Estimated by a model fitted to DFT

SrF2(110)/BaO(100) junction
functional: estimated r2SCAN+rVV10
work of separation: 0.83 J m⁻²

Mo(110)/FePt(001) junction
functional: estimated r2SCAN+rVV10
work of separation: 5.35 J m⁻²

Zr(0001) deposited on ScPO4(100)
functional: estimated r2SCAN+rVV10
remark: this method failed a lab check: a work of adhesion's change between two substrates
work of separation: 1.38 J m⁻²

I41/amd Sn(100) on P-3m1 MgI2(01-11)
functional: estimated r2SCAN+rVV10
remark: this method failed a lab check: work of separation
work of separation: 0.26 J m⁻²

Pa(101)/Hf2S(0001) junction
functional: estimated r2SCAN+rVV10
work of separation: 3.44 J m⁻²

YPd3(110)/Cu2O(110) junction
functional: estimated r2SCAN+rVV10
remark: this method failed a lab check: work of separation
work of separation: 2.92 J m⁻²

PtSi(011)/HoTl(110) junction
functional: estimated r2SCAN+rVV10
work of separation: 2.48 J m⁻²

ErMg(100)/triclinic HfZrO4(101) [baddeleyite (-101)] junction
functional: estimated r2SCAN+rVV10
remark: this method failed a lab check: work of separation
work of separation: 2.33 J m⁻²

TiSe(10-10)/Hf2Si(001) junction
functional: estimated r2SCAN+rVV10
work of separation: 2.72 J m⁻²

R-3c CaCO3(0001) on P42/mbc SeO2(100)
functional: estimated r2SCAN+rVV10
work of separation: 0.82 J m⁻²

orthorhombic BaTiO3(100)/PdS2(001) junction
functional: estimated r2SCAN+rVV10
work of separation: 0.7 J m⁻²

LiPd(10-11)/Ca3SnO(110) junction
functional: estimated r2SCAN+rVV10
remark: this method failed a lab check: work of separation
work of separation: 1.19 J m⁻²